Estimates, from a fitted model

Table. ML-estimated enthalpy of formation [eV per atom].
Br2O5: 0.03
NH4Fe(SO4)2: -1.24
Co5Pd: -0.01
LiH2BrO3: -0.81
Zr2C: -0.82
Ag10SnAs2S10: -0.20
K2DyCl5: -2.47
monoclinic Ba4O10Ti3 [P2_1/c, monoclinic]: -3.37
SrH2O2: -2.01
Eu2Hf2Te7: -1.23
LiCuO2: -1.30
hexagonal Mo3.39Pt0.61 [P6_3/mmc, hexagonal]: -0.07
F6Li2Pb: -2.58
La3Cu5: -0.17
hexagonal Li2Eu [P6_3/mmc, hexagonal]: -0.03
orthorhombic K2O5 [Pnma, orthorhombic]: -0.83
CaGaTiO4F: -3.11
Eu9ScVSi3O7: -2.34
Zr0.81Se1.88Te0.12: -1.38
CsBiF4: -2.61
Hf6Ga3Ir3O14: -2.75
Fe1.061Mn0.03Al1.908O4: -2.88
Cr3Ge2N2: -0.36
LaCr6: 0.12
CuPO5H3: -1.55
cubic InAu [Pm-3m, cubic]: -0.24
Hf2Co: -0.35
YGe2: -0.66
Cs3CaMnH7: -0.36
Hg2CdI6: -0.45
trigonal CePt2 [P-3m1, trigonal]: -1.06
LuCl: -1.78